Machine-learning estimates, not calculations

formula & functional & remark & work of separation [J/m²] \\
\hline
LiF(100) [Fm-3m]/InN(11-20) [P63mc] junction & surrogate r²SCAN+rVV10 & - & 0.48 \\
P63/mmc MnAs(10-10) on Im-3m Cr(111) & surrogate r²SCAN+rVV10 & - & 2.92 \\
MnTe(0001) [P63/mmc]/Rb2TeCl6(111) [Fm-3m] junction & surrogate r²SCAN+rVV10 & - & 0.19 \\
Ti(10-10) [P63/mmc]/HfRu(110) [Pm-3m] junction & surrogate r²SCAN+rVV10 & - & 4.43 \\
MgCu2(100) [Fd-3m]/Ag(110) [Fm-3m] junction & surrogate r²SCAN+rVV10 & - & 2.3 \\
LiBr(100) [Fm-3m]/GaSb(100) [F-43m] junction & surrogate r²SCAN+rVV10 & - & 0.24 \\
Ca(110) [Fm-3m]/Ir(110) [Fm-3m] junction & surrogate r²SCAN+rVV10 & - & 3.74 \\
I4/mmm In(110) on Pnma NiSi(011) & surrogate r²SCAN+rVV10 & - & 1.7 \\
ScB2(11-20) [P6/mmm]/NbB2(11-20) [P6/mmm] junction & surrogate r²SCAN+rVV10 & - & 3.49 \\
P2O5(100) [Pnma]/SnO2(100) [P42/mnm] junction & surrogate r²SCAN+rVV10 & - & 0.24 \\
ZnSe2(100) [Pa-3]/SrTiN2(001) [P4/nmm] junction & surrogate r²SCAN+rVV10 & - & 0.65 \\
La(0001) [P63/mmc]/Pa(110) [I4/mmm] junction & surrogate r²SCAN+rVV10 & - & 2.52 \\
YPt3(110) [Pm-3m]/PtCoO2(01-12) [R-3m] junction & surrogate r²SCAN+rVV10 & - & 2.49 \\
YH2(111) [Fm-3m]/Sn(110) [I41/amd] junction & surrogate r²SCAN+rVV10 & - & 1.37 \\
ZrRu(110) [Pm-3m]/PrBr3(10-10) [P63/m] junction & surrogate r²SCAN+rVV10 & this method failed a lab check: work of separation & 0.76 \\
Sb(0001)/PtSi(210) & surrogate r²SCAN+rVV10 & this method has passed no lab check, and failed one on pairs that react & 0.84 \\
HfIr3(100) [Pm-3m]/HfMo2(100) [Fd-3m] junction & surrogate r²SCAN+rVV10 & - & 6.26 \\
Be2C(111) [Fm-3m]/DyCl3(001) [Cmcm] junction & surrogate r²SCAN+rVV10 & - & 0.28 \\
TiAl3(101) [I4/mmm]/FePd(001) [P4/mmm] junction & surrogate r²SCAN+rVV10 & - & 4.36 \\
CoAl(100) [Pm-3m]/ZnIn2Se4(100) [I-4] junction & surrogate r²SCAN+rVV10 & this method failed a lab check: work of separation & 2.36 \\
SiC(111)A [F-43m]/AlN(0001)A [P63mc] junction & surrogate r²SCAN+rVV10 & - & 4.77 \\
Fd-3m ScNi2(111) on Fm-3m Ag(100) & surrogate r²SCAN+rVV10 & - & 2.6 \\
IrAs3(110) [Im-3]/NaO(10-10) [P-62m] junction & surrogate r²SCAN+rVV10 & - & 1.35 \\
P63/mmc Ta4AlC3(0001) on Fm-3m Cu(111) & surrogate r²SCAN+rVV10 & - & 4.33 \\
Pm-3m LaSn3(110) on Fm-3m CdO(100) & surrogate r²SCAN+rVV10 & this method failed a lab check: work of separation & 1.37 \\
Bi3Se4(0001) [R-3m]/PtSn(10-10) [P63/mmc] junction & surrogate r²SCAN+rVV10 & - & 0.4 \\
InSb(110) [F-43m]/HgCdTe2(112) [P-4m2] [zincblende (110)] junction & surrogate r²SCAN+rVV10 & - & 0.91 \\
ScAl3(110) [Pm-3m]/In(110) [I4/mmm] junction & surrogate r²SCAN+rVV10 & - & 1.88 \\
Bi(0001) [R-3m]/Pd3Te2(110) [Cmcm] junction & surrogate r²SCAN+rVV10 & - & 0.85 \\
Ni(111)/CaWO4(112) & surrogate r²SCAN+rVV10 & this method failed a lab check: a work of adhesion's change between two substrates & 0.92 \\
GaN(10-10) [P63mc]/Mg3Sb2(10-11) [P-3m1] junction & surrogate r²SCAN+rVV10 & - & 1.38 \\
I41/amd MoB(001) on Pmmn Cu3Al(100) & surrogate r²SCAN+rVV10 & - & 3.88 \\